Estimates for ideal, clean interfaces

We ran ML-predicted r2SCAN+rVV10 on tetragonal WSi<sub>2</sub>(110) grown on chalcopyrite CuBS<sub>2</sub>(101) (remark: this method failed a lab check: work of separation) and found that its work of separation is 1.8 J/m².
We ran ML-predicted r2SCAN+rVV10 on β-Ta<sub>2</sub>N(0001) grown on tetragonal TiAl<sub>3</sub>(001) and found that its work of separation is 4.85 J/m².
We ran ML-predicted r2SCAN+rVV10 on hexagonal TiB<sub>2</sub>(0001) grown on rocksaline MgMoN<sub>2</sub>(0001) (remark: this method failed a lab check: work of separation) and found that its work of separation is 3.1 J/m².
We ran ML-predicted r2SCAN+rVV10 on P41212 TeO2(101) on P42/mnm NiF2(100) and found that its work of separation is 0.55 J/m².
When fcc Pd(100) grown on monoclinic Ir<sub>4</sub>Si<sub>5</sub>(001) is calculated with ML-predicted r2SCAN+rVV10, the work of separation is 4.39 J/m².
When α-Ti<sub>3</sub>SiC<sub>2</sub>(0001) grown on CaCu5-type ThIr<sub>5</sub>(10-10) is calculated with ML-predicted r2SCAN+rVV10, the work of separation is 5.69 J/m².
We ran ML-predicted r2SCAN+rVV10 on cubic RbCl(100) grown on rhombohedral YOF(01-12) and found that its work of separation is 0.33 J/m².
We ran ML-predicted r2SCAN+rVV10 on fcc Rh(111) grown on tetragonal LaOBr(001) (remark: this method failed a lab check: work of separation) and found that its work of separation is 0.52 J/m².
When Pnma Cr3C2(100) on F-43m CdS(110) is calculated with ML-predicted r2SCAN+rVV10 (remark: this method failed a lab check: work of separation), the work of separation is 2.1 J/m².
When cubic ZrIr<sub>3</sub>(100) grown on hexagonal NbN(10-10) is calculated with ML-predicted r2SCAN+rVV10, the work of separation is 3.26 J/m².
We ran ML-predicted r2SCAN+rVV10 on orthorhombic Cu<sub>2</sub>GeTe<sub>3</sub>(010) grown on tetragonal Ni<sub>2</sub>B(211) and found that its work of separation is 1.77 J/m².
We ran ML-predicted r2SCAN+rVV10 on orthorhombic AlInN<sub>2</sub>(110) [wurtzite (10-10)] grown on rhombohedral AgScO<sub>2</sub>(0001) and found that its work of separation is 2.03 J/m².
We ran ML-predicted r2SCAN+rVV10 on hexagonal Ru(0001) grown on hexagonal MgB<sub>2</sub>(10-10) and found that its work of separation is 4.87 J/m².
We ran ML-predicted r2SCAN+rVV10 on orthorhombic YSi(001) grown on tetragonal MgSiAs<sub>2</sub>(110) (remark: this method failed a lab check: work of separation) and found that its work of separation is 1.49 J/m².
We ran ML-predicted r2SCAN+rVV10 on monoclinic Ta<sub>2</sub>Te<sub>3</sub>(20-1) grown on L12 VIr<sub>3</sub>(100) and found that its work of separation is 1.84 J/m².
We ran ML-predicted r2SCAN+rVV10 on hexagonal ZrB<sub>2</sub>(10-11) grown on rhombohedral La<sub>2</sub>GeI<sub>2</sub>(0001) (remark: this method failed a lab check: work of separation) and found that its work of separation is 0.51 J/m².
We ran ML-predicted r2SCAN+rVV10 on R-3m CuCrO2(11-20) on R-3c Ga2O3(0001) and found that its work of separation is 1.58 J/m².
We ran ML-predicted r2SCAN+rVV10 on Pbcn W2C(010) on P63/mmc PtSb(10-10) and found that its work of separation is 2.55 J/m².
We ran ML-predicted r2SCAN+rVV10 on Fm-3m Ag(111) on P-6m2 TaN(10-11) and found that its work of separation is 2.87 J/m².
We ran ML-predicted r2SCAN+rVV10 on P3112 V6C5(0001) on P63/mmc Sr(0001) and found that its work of separation is 2.57 J/m².
We ran ML-predicted r2SCAN+rVV10 on hexagonal SrAg<sub>5</sub>(11-21) grown on hexagonal Ho(0001) and found that its work of separation is 2.35 J/m².
We ran ML-predicted r2SCAN+rVV10 on tetragonal Zr<sub>2</sub>Ni(110) grown on rutile RuO<sub>2</sub>(110) and found that its work of separation is 6.19 J/m².
When hexagonal LaCu<sub>2</sub>(10-10) grown on tetragonal Zr<sub>2</sub>Si(101) is calculated with ML-predicted r2SCAN+rVV10, the work of separation is 3.22 J/m².
When rhombohedral NaNO<sub>3</sub>(0001) grown on cubic C(111) is calculated with ML-predicted r2SCAN+rVV10, the work of separation is 1.98 J/m².